crystal  symmetry  theory  estimated band gap [eV]
SnRh6Bi4  P21/c  ML-r2SCAN meta-GGA  0.0
Y₃GeSn₅  P6̄2m  ML-DFT (PBEsol)  0.0
rhodium beryllium silicide Rh₄₀Be₁₉Si₂₁  I4/m  ML-r2SCAN meta-GGA  0.0
gold indium antimonide Au₃In₂Sb  Cmcm  ML-r2SCAN meta-GGA  0.0
ScZr₃Ru₄ intermetallic  R3̄m  ML-r2SCAN meta-GGA  0.0
Ca₄FeSi₂NiRu  Pnma  ML-r2SCAN meta-GGA  0.0
SrCa₄Mg₂ intermetallic  Cmmm  ML-r2SCAN meta-GGA  0.0
SiH  P-3m1  ML-r2SCAN+rVV10  2.1